Estimates for ideal, clean interfaces

the tetragonal Hf2Si(101)/hexagonal Zn(10-10) interface was studied in ML-r2SCAN+rVV10, where its work of separation equals 2.85 J/m2. the hexagonal close-packed Os(0001)/monoclinic PbTi3O7(001) interface was studied in ML-r2SCAN+rVV10 (remark: this method failed a lab check: work of separation), where its work of separation equals 1.67 J/m2. the cubic AlAs(110)/layered perovskite Ca3Ti2O7(100) interface was studied in ML-r2SCAN+rVV10, where its work of separation equals 0.94 J/m2. the orthorhombic Ir2Si(100)/tetragonal NbAs(001) interface was studied in ML-r2SCAN+rVV10, where its work of separation equals 5.29 J/m2.